Calculated results with some random noise added

α-Al2O3, Cl on O's site next to Cl on O's site by approximate HSE06 (remark: the host may rearrange around Cl_O(-1)) → energy lowering upon pairing, Cl_O(-1) + Cl_O(+1) → Cl_O–Cl_O(0) 1.32 eV
monoclinic HfO2, La on Hf's site next to Mg on Hf's site by approximate HSE06 (remark: the host may rearrange around La_Hf–Mg_Hf(+2); the host may rearrange around La_Hf(+1); the host may rearrange around Mg_Hf(+1)) → binding energy (positive if they attract) (La_Hf(+1) + Mg_Hf(+1) → La_Hf–Mg_Hf(+2)) 0.06 eV
HfZrO4 (space group Pc), complex of substitutional La on the Hf sublattice and a Sr_Hf substitution, an ordered alloy by approximate HSE06 → neutral-state association energy 0.15 eV
zinc-blende GaAs, Sn substituting for Ga and the Mg_Ga substitutional defect on neighbouring sites by approximate HSE06 → binding energy (positive if they attract) (between neutral defects) 2.23 eV
4H-SiC (space group P63mc), Si at a C site paired with a C vacancy by approximate HSE06 (remark: Si_C–v_C can rearrange into a lower defect) → association energy for Si_C(0) + v_C(+1) → Si_C–v_C(+1) 1.23 eV
α-quartz SiO2, Sn_Si-V_O pair by approximate HSE06 (remark: Sn_Si–v_O(+2) may not be converged) → stabilization energy of the pair in Sn_Si(0) + v_O(+2) → Sn_Si–v_O(+2) 0.83 eV
baddeleyite (ZrO2), Ga_Zr-Sr_Zr complex by approximate HSE06 (remark: the host may rearrange around Ga_Zr–Sr_Zr(0); the host may rearrange around Ga_Zr–Sr_Zr(-1)) → ε(0/-1) referenced to the valence band edge 0.51 eV
cubic Sc2O3, Al atom occupying a Sc site beside Al in place of one Sc atom by approximate HSE06 → 0/-1 charge-state transition energy above the VBM 5.55 eV
β-Ga2O3, Al_Ga-C_O pair by approximate HSE06 → binding energy (positive if they attract) (between neutral defects) -0.7 eV
zinc-blende GaSb, B_Ga-V_Ga pair in charge state -3 by approximate r2SCAN → diffusion barrier (in all three dimensions) 2.88 eV
β-Si3N4, complex of P at a site normally held by Si and one Ti atom in place of a host Si atom at nearest-neighbour separation by approximate HSE06 (remark: some electrons of P_Si–Ti_Si(-4) may be the host's own; P_Si–Ti_Si(-4) may not be converged; some electrons of P_Si(-3) may be the host's own) → binding energy of the pair in charge state -4 -1.07 eV
bulk 2H-MoS2, nearest-neighbor pair of a S vacancy and Re replacing a Mo atom by approximate HSE06 → +1/0 thermodynamic level (from VBM) 0.49 eV
silicon, In on Si's site next to interstitial O by approximate HSE06 → binding energy with pair and constituents neutral 0.22 eV
CdTe, Be interstitial with charge +2, zinc-blende by approximate r2SCAN → migration enthalpy (in all three dimensions) 0.41 eV
zinc-blende SiGe (space group F-43m), nearest-neighbor pair of a hydrogen atom at an interstitial site and a vacancy on the silicon site, an ordered alloy by approximate HSE06 → defect-pair binding energy for v_Si(-1) + H_i(+1) → v_Si–H_i(0) 1.91 eV
zinc-blende GaP, Mg atom occupying a Ga site paired with a Ga vacancy by approximate HSE06 (remark: Mg_Ga–v_Ga(-1) can rearrange into a lower defect; Mg_Ga–v_Ga can rearrange into a lower defect) → energy of the -1/-2 transition above the valence band top 0.8 eV